Approximate values: calculated results with some random noise added.

When Hf_i diffusion in wurtzite zinc oxide (+4 charge state) is treated with approximate DFT-r2SCAN, the upper limit of the migration energy for three-dimensional diffusion is 1.6 eV.
Turning to the aluminum–vacancy complex (Al_Hf–V_O) in baddeleyite-type hafnium oxide, the approximate DFT-r2SCAN E(d = 3.92 Å) − E(nearest pair) for q = +1 (lowest found) amounts to 0.8 eV.
Applied to the germanium–titanium complex (Ge_Si–Ti_Si) in β-silicon nitride (remark: Ge_Si–Ti_Si(-3) has rearranged away from the named sites; some electrons of Ge_Si–Ti_Si(-3) may be the host's own), approximate DFT-HSE06 gives the (-1/-3) transition level above the valence band as 5.09 eV.
For the carbon–strontium complex (C_O–Sr_Hf) in orthorhombic hafnium oxide (HfO2) (Pca2_1), we find the approximate PBE0 binding energy E_b for C_O^0 + Sr_Hf^-2 -> (C_O–Sr_Hf)^-2 (> 0 is attractive) to be 0.60 eV.
